Machine-learning estimates, not calculations

monoclinic HfO2, N on O's site next to Na on Hf's site; ML-HSE06; stabilization energy of the pair in N_O(+1) + Na_Hf(-3) → N_O–Na_Hf(-2) 1.41 eV
bulk 2H-WSe2, Re on the W sublattice adjacent to substitutional Nb on the W site; ML-HSE06; binding energy (positive if they attract) (Fermi level at the conduction band's bottom) -0.04 eV
wurtzite AlN, nearest-neighbour pair of K occupying one Al site and a single S atom replacing N; ML-predicted HSE06; complex binding energy for total charge +1 0.8 eV
Hf0.5Zr0.5O2 in hafnia's polar orthorhombic form, with Hf and Zr in alternate (001) planes, substitutional W on the Zr sublattice beside a P atom occupying a Zr site; ML-predicted HSE06; neutral binding energy 0.37 eV
InGaZnO4 (P2/m), N at an interstitial site directly beside the Fe-on-In substitution, an ordered alloy; ML-HSE06; fixed-charge binding energy for Fe_In(0) + N_i(+1) → Fe_In–N_i(+1) 0.53 eV
silicon, complex of H substituting for Si and interstitial Cu; surrogate HSE06; binding energy when E_F lies at mid-gap 0.9 eV
zinc-blende GaSb, Hf on Ga's site next to Li on Ga's site; ML-HSE06; binding energy, neutral complex from neutral partners 1.24 eV
alpha-quartz SiO2 (P3221), substitutional germanium on the silicon sublattice next to silicon replacing an oxygen atom; ML-predicted HSE06; equilibrium binding energy at the conduction band's bottom 1.07 eV